Compound; Symmetry; System; Functional; Barrier height for migration [eV]
Ba3In8Al6Si6O35F2; C2, no. 5; F diffusion via vacancies, ion charge: -1, path: the easiest; ML-r2SCAN on a learned potential's paths; 2.59
Ba2Ge; Imm2; Ge migration by the interstitial mechanism, path: the easiest; ML-HSE06 on a learned potential's paths; 0.69
Zn2TeS; P-4m2; Zn migration by the vacancy mechanism, charge: 2, path: the easiest; ML-r2SCAN+rVV10 on a learned potential's paths; 0.95
Fe2O3; R-3c, no. 167; interstitial O diffusion, path: the easiest; ML-r2SCAN+U on a learned potential's paths; 1.14